The (001) surface of Ca10Y5Se3 (Cmmm) was studied in ML-DFT-r2SCAN, where its vacuum work function equals 2.90 eV.
Within ML-r²SCAN+U, Pb3TiO4 (Cm) is found to have a K0 of 33.7 GPa.
Within ML-DFT-r2SCAN, ZnScGdO₄ (#74) is found to have a ΔEf of -3.11 eV atom⁻¹.
Rb₂NaSbSe₄ (#121) was studied in ML-r²SCAN+rVV10, where its K0 equals 18.8 GPa.
Au(111)/Al₂SiO₅(001) was studied in ML-r²SCAN+rVV10 with HSE06 band edges, where its n-type SBH equals 4.22 eV.
Within ML-r²SCAN with HSE06 band edges, Ir substituting for Ga (Ir_Ga) in ordered In₁.₅Ga₀.₅O₃ (#206) (remark: further charges may be stable) is found to have an acceptor level (0/-) above Ev of 3.16 eV.
Within ML-r²SCAN+rVV10, a-SnO₂-ZnO-Al₂O₃ (molar ratio 63.8:28.1:8.1) (remark: a learned potential made the glass) is found to have a mass density (ρ) of 6.01 g/cm³.
The (114) surface of Ba4PtAg (I-4) was studied in ML-DFT-r2SCAN, where its nitrogen adsorption energy calculated with the r²SCAN functional equals -0.85 eV.
Within ML-r²SCAN with HSE06 band edges, O vacancy in Bi3As5O12 (P1) (in the growth that favours it most) (remark: further charges may be stable) is found to have a defect formation energy E^f for a mid-gap Fermi level of 1.19 eV.
Ti2GaB4W5C4 (C2/m) was studied in ML-DFT-r2SCAN, where its bulk resistivity at room temperature equals 53 uOhm cm.
the Ru₃Zn (10-11) surface (#194) was studied in ML-DFT-r2SCAN, where its vacuum work function equals 4.66 eV.
the cubic ScN(100)/cubic CdSe(100) heterojunction was studied in ML-r²SCAN+rVV10 with HSE06 band edges, where its valence band offset of ScN with respect to CdSe equals 0.54 eV.